Surrogate-model predictions for materials that may not exist.

* crystalline Zr$_3$HfN$_4$ on a-SiO$_2$: ML-r²SCAN (remark: a learned potential made the glass; this method failed a lab check) effective workfunction Φ$_{eff}$ 3.53 eV
* GeLa$_8$Sb$_5$ (space group I-4, #82): ML-r²SCAN+rVV10 plasma frequency 1.76 eV
* FeGa$_3$Ru$_3$S$_2$ (space group P-62m, #189): ML-r²SCAN bulk modulus 161 GPa
* (SnO$_2$)$_{0.491}$(ZrO$_2$)$_{0.282}$(Al$_2$O$_3$)$_{0.147}$(Na$_2$O)$_{0.08}$ glass: ML-r²SCAN+rVV10 (remark: a learned potential made the glass) density (d) 5.23 g/cc
* glassy Fe$_{50}$Al$_{26}$Si$_3$B$_{21}$ (at.%): ML-r²SCAN (remark: a learned potential made the glass) density (d) 5.69 g/cc
* Cu$_2$Si$_2$Sr (space group I4/mmm, #139), Cu–Si antisite pair, charge: 0: ML-r²SCAN close anti-site pair energy 0.93 eV
* O$_{12}$Sr$_9$Y$_2$ (space group C2/m, #12): ML-HSE clamped-ion dielectric permittivity ε(∞) 3.37
* PtSnSe (space group Pca21), (100) surface, from the bulk band edges: ML-HSE ionization potential 5.37 eV
* As$_2$K$_3$LaO$_8$ (space group P2$_1$, #4): ML-HSE predicted energy gap 6.01 eV
* Hg0.5625Zn0.4375S/Al0.4375Ga0.5625As on GaAs(001): ML-HSE06 with spin–orbit coupling (remark: this method failed a lab check) E$_v$(first layer) - E$_v$(second layer) -0.72 eV
* MoN$_8$Ta$_7$ (10-12) surface (space group P-6m2, #187): ML-r²SCAN adsorption energy E$_{ads}$ of F at the r2SCAN level -2.55 eV
* CdTe (space group F-43m), Cd migration by the vacancy mechanism, charge: 2, path: the easiest: ML-HSE06 on a learned potential's paths migration barrier E$_m$ 0.96 eV